Predictions of a model fitted to DFT for materials that may not exist:

formula & symmetry & system & method & lattice thermal conductivity κ_l in the absence of isotopic disorder [W m⁻¹ K⁻¹] \\
\hline
GeSe2S4 & #160 & absolute temperature 300 K & ML-r2SCAN+rVV10 & 1.96 \\